ML-r2SCAN predicts that ordered Zr<sub>0.5</sub>Ti<sub>0.5</sub> (space group Pm-3m, cubic) has an interband ε<sub>2</sub> at 1.25 eV of 30.4.
ML-r2SCAN predicts that GaIrGe (space group F-43m, cubic) has an interband ε<sub>2</sub> at 1.25 eV of 14.3.
ML-r2SCAN+rVV10 gives Y<sub>4</sub>SbTe<sub>2</sub>Se (space group P2/m, monoclinic) an interband ε<sub>2</sub> at 1.25 eV of 7.1.
ML-r2SCAN predicts that Al<sub>2</sub>Y<sub>5</sub>Ge (space group P-31m, trigonal) has an interband ε<sub>2</sub> at 1.25 eV of 29.4.
ML-r2SCAN gives Zr4TaRu5 (space group P4/mmm) an interband ε<sub>2</sub> at 1.25 eV of 25.0.
ML-r2SCAN predicts that AlPtAu2 (space group Pmmn) has an interband ε<sub>2</sub> at 1.25 eV of 23.4.
ML-r2SCAN predicts that PtRuTi (space group Cm, monoclinic) has an interband ε<sub>2</sub> at 1.25 eV of 37.1.
ML-r2SCAN predicts that Bi<sub>2</sub>Ir (space group P-1, triclinic) has an interband ε<sub>2</sub> at 1.25 eV of 26.2.
ML-r2SCAN gives Nb2PdGe2 (space group C2/m) an interband ε<sub>2</sub> at 1.25 eV of 32.2.
ML-r2SCAN gives Rh<sub>12</sub>PtNiZr<sub>10</sub> (space group P1, triclinic) an interband ε<sub>2</sub> at 1.25 eV of 31.5.
ML-r2SCAN gives Ag<sub>2</sub>Sc<sub>3</sub>La<sub>2</sub> (space group R3m, rhombohedral) an interband ε<sub>2</sub> at 1.25 eV of 33.1.
ML-r2SCAN gives ZnCo<sub>3</sub>Zr<sub>3</sub> (space group Cmcm, orthorhombic) an interband ε<sub>2</sub> at 1.25 eV of 37.0.
ML-r2SCAN gives Te<sub>6</sub>Sr<sub>2</sub>P (space group Fm-3m, cubic) an interband ε<sub>2</sub> at 1.25 eV of 4.70.
ML-r2SCAN predicts that La6Y3Al14Zn6Ga7 (space group P2/m) has an interband ε<sub>2</sub> at 1.25 eV of 38.5.
ML-r2SCAN+rVV10 predicts that La<sub>3</sub>As<sub>2</sub>S (space group Immm, orthorhombic) has an interband ε<sub>2</sub> at 1.25 eV of 0.185.
ML-r2SCAN predicts that Co<sub>3</sub>MnMg<sub>12</sub> (space group P-1, triclinic) has an interband ε<sub>2</sub> at 1.25 eV of 35.7.